Rough figures, taken from calculations and perturbed at random

We ran approximate HSE06 on a pair made of Sc replacing Hf and Sn replacing Hf in monoclinic HfO<sub>2</sub> and found that its transition level (2+/0) above E<sub>v</sub> is 0.18 eV.
When a pair made of F replacing O and N replacing O in sapphire (Al<sub>2</sub>O<sub>3</sub>) is calculated with approximate HSE06, the double donor level (2+/+) above E<sub>v</sub> is 0.62 eV.
We ran approximate HSE06 on S on C's site next to S on C's site in 4H-SiC (P63mc) (remark: S_C–S_C(+4) may not be converged) and found that its transition level (4+/3+) above E<sub>v</sub> is 1.51 eV.
We ran approximate HSE06 on a pair made of S replacing O and interstitial Ga in β-Ga<sub>2</sub>O<sub>3</sub> (C2/m, monoclinic) (remark: S_O–Ga_i(+7) may not be converged; S_O–Ga_i(+5) may not be converged) and found that its transition level (7+/5+) above E<sub>v</sub> is 0.16 eV.